the YAgCd$_{2}$(010) surface [Cmcm, orthorhombic] was studied in ML-RPBE, where its vacuum work function equals 3.58 eV.
Within ML-r²SCAN, the YZnSn$_{2}$(110) surface [P4/nmm, tetragonal] is found to have a NH$_{3}$ adsorption energy using the regularized-restored SCAN (r²SCAN) functional of -1.01 eV.
Within ML-HSE06 + spin-orbit coupling, the junction between Zn$_{0.25}$Mg$_{0.75}$S$_{0.4375}$Te$_{0.5625}$ and MgSe, coherently strained to (001)-oriented ZnTe (remark: this method failed a lab check) is found to have a VBO (Zn$_{0.25}$Mg$_{0.75}$S$_{0.4375}$Te$_{0.5625}$ − MgSe) of 0.94 eV.
P$_{2}$In [Cmcm, orthorhombic] was studied in ML-r²SCAN, where its plasma frequency equals 4.07 eV.
Within ML-r²SCAN, RhIn$_{2}$Si$_{2}$ [C2/m, monoclinic] is found to have a plasma frequency of 4.78 eV.
The (100) surface of La4AlS3 [Pm-3m] was studied in ML-r²SCAN+rVV10, where its vacuum work function equals 2.80 eV.
Within ML-r²SCAN, AgAuCr4Se8 [Cmc21] is found to have an estimated bandgap energy of 0.00 eV.
The O self-interstitial ($\mathrm{O_{i}}$) in Ta$_{2}$MoO$_{8}$ [P1, triclinic] was studied in ML-HSE (remark: further charges may be stable), where its (+/0) donor level above the valence band equals 1.71 eV.